Values estimated by a neural network for materials that may not exist:

Compound & Method & Remark & Material density [g/cc] \\
\hline
a-Hf$_{0.58}$Lu$_{0.42}$O$_{1.11}$N$_{0.453}$ & ML-r2SCAN+rVV10 & a learned potential made the glass & 9.72 \\
a-In$_2$P$_{15}$Se$_{83}$ & ML-r2SCAN+rVV10 & a learned potential made the glass & 4.05 \\
a-Ge$_4$Te$_{91}$Se$_5$ & ML-r2SCAN+rVV10 & a learned potential made the glass & 5.65 \\
a-(SiO$_2$)$_{0.61}$(Bi$_2$O$_3$)$_{0.22}$(HfO$_2$)$_{0.171}$ & ML-r2SCAN+rVV10 & a learned potential made the glass & 5.75 \\
a-Co$_9$Si$_{79}$B$_{12}$ & ML-r²SCAN & a learned potential made the glass & 4.04 \\
a-Ti$_{0.47}$La$_{0.24}$Hf$_{0.17}$B$_{0.12}$O$_{1.149}$N$_{0.447}$ & ML-r2SCAN+rVV10 & a learned potential made the glass & 5.63 \\
a-(ZrO$_2$)$_{0.749}$(Al$_2$O$_3$)$_{0.117}$(SiO$_2$)$_{0.134}$ & ML-r2SCAN+rVV10 & a learned potential made the glass & 4.73 \\
a-(HfO$_2$)$_{0.83}$(MgO)$_{0.17}$ & ML-r2SCAN+rVV10 & a learned potential made the glass & 8.81 \\
Mg$_{45}$Nb$_{18}$P$_{37}$ metallic glass & ML-r²SCAN & a learned potential made the glass & 3.32 \\
amorphous Co56Fe13Mo8B23 & ML-r²SCAN & a learned potential made the glass & 8.30 \\
amorphous B66La29Si5 oxide & ML-r2SCAN+rVV10 & a learned potential made the glass & 3.84 \\
a-Ba$_{28}$Sc$_{11}$Ge$_{36}$Sb$_{25}$ & ML-r2SCAN+rVV10 & a learned potential made the glass & 5.16 \\
Co$_{79}$Na$_{21}$ metallic glass & ML-r²SCAN & a learned potential made the glass & 6.23 \\
a-Al$_{17}$Se$_{83}$ & ML-r2SCAN+rVV10 & a learned potential made the glass & 4.04 \\
amorphous W60Si31La9 oxide & ML-r2SCAN+rVV10 & a learned potential made the glass & 4.72 \\
a-(In$_2$O$_3$)$_{0.439}$(ZnO)$_{0.259}$(SnO$_2$)$_{0.201}$(SiO$_2$)$_{0.101}$ & ML-r2SCAN+rVV10 & a learned potential made the glass & 6.38 \\